Estimates for ideal, clean interfaces

P4/mmm Sr2Nb5O9 (001)/P4/mmm NbRu (110) was studied in estimated r2SCAN+rVV10, where its work of separation equals 2.58 J/m².
Within estimated r2SCAN+rVV10, Pnma Nb2C (100)/Fm-3m Pb (111) is found to have a work of separation of 2.42 J/m².
Within estimated r2SCAN+rVV10, R-3 Pd20Te7 (11-20)/Pm-3m MgAg (110) is found to have a work of separation of 2.29 J/m².
Pnma Ca2Sn(100) on Fm-3m PbSe(100) was studied in estimated r2SCAN+rVV10, where its work of separation equals 1.02 J/m².
Within estimated r2SCAN+rVV10, I-4 Ni3P(110) on Fd-3m MgCu2(110) is found to have a work of separation of 3.01 J/m².
P4/mmm MnIr (101)/C2/m Y2Si2O7 (010) was studied in estimated r2SCAN+rVV10 (remark: this method failed a lab check: work of separation), where its work of separation equals 1.13 J/m².
Within estimated r2SCAN+rVV10, Pm-3m MgAu(111) on Im-3m W(100) is found to have a work of separation of 3.27 J/m².
P42/mnm MoO2 (100)/P-3m1 MgI2 (0001) was studied in estimated r2SCAN+rVV10 (remark: this method failed a lab check: work of separation), where its work of separation equals 0.2 J/m².